Estimates, from a fitted model

Columns: ML-estimated formation energy [eV/atom]; ML-estimated melting point [K]; ML-estimated mean atomic volume [Å³]; ML-estimated modulus of elasticity [gigapascals]
Pd$_{2}$NbCa -0.46, 1497, 18.30, 108
TlF2.94Cl0.06 -1.9, 764, 13.23, 52
Lu$_{2}$Cs$_{3}$I$_{3}$C$_{6}$F$_{12}$ -2.2, 756, 23.0, 17.1
TmNa$_{3}$I$_{6}$ -1.5, 826, 38.5, 16.8
TlBiSe3 -0.29, 802, 28.1, 36.8
FeMn (Pm-3m) -0.02, 1655, 11.98, 216
Cu1.96S0.8O0.2 -0.30, 1342, 14.65, 53
Pt$_{5}$Gd -0.58, 2229, 17.63, 219
TiRb$_{2}$I$_{6}$ -1.3, 762, 40.8, 14.9
Ti$_{0.7}$Ru$_{0.3}$O$_{2}$ -2.6, 1807, 10.57, 250
Nb$_{3.3}$Ge$_{0.7}$ -0.24, 2112, 17.44, 211
GePd$_{2}$ -0.55, 1357, 14.68, 120
LiClO$_{3}$ -0.78, 498, 12.67, 38.6
SnY -0.9, 1866, 27.0, 106
Fe0.37V1.63O3 -2.4, 1808, 10.17, 180
Sn$_{3}$Ce$_{2}$ -0.76, 1480, 28.2, 83
SbBr$_{3}$O -0.78, 425, 29.0, 18.6
Na2CuSO5 -1.7, 1062, 12.23, 65
Sn$_{3}$ZnCa$_{5}$ -0.65, 1342, 29.1, 64
HfIr2Al -1.0, 2521, 15.46, 263
NaPrBr4 -2.1, 818, 31.3, 23.3
Ni$_{2}$MgIn -0.26, 1387, 14.43, 112
GeGa -0.01, 505, 21.0, 85
LaO2 -3.3, 2513, 14.99, 162
Co$_{2}$BeO$_{3}$ -1.8, 1820, 9.23, 181
Mg14Si19 -0.06, 1093, 19.41, 83
BPSO7 -2.0, 793, 11.19, 85
Ge2O3 -1.8, 996, 13.93, 70
HfSbNi$_{2}$ -0.63, 1772, 15.26, 155
Ga$_{2}$In -0.02, 380, 21.3, 37.1
Hg(RhO2)2 -0.9, 1600, 12.12, 110
ScH$_{3}$ -0.52, 1218, 7.72, 142